1. amorphous Ba51Ta49 oxynitride with 5% N: ML-r2SCAN+rVV10 (remark: a learned potential made the glass) E_form -3.13 eV per atom